Machine-learning estimates, not calculations

[ML-predicted HSE06] low quartz (SiO2), defect pair of fluorine in an interstitial position and yttrium substituting for silicon: binding energy (positive if they attract) (Fermi level at the valence band's top) = 0.94 eV
[surrogate HSE06] monoclinic Ga2O3, defect pair of chlorine in an interstitial position and boron substituting for gallium: binding energy (positive if they attract) (B_Ga(0) + Cl_i(-1) → B_Ga–Cl_i(-1)) = 0.87 eV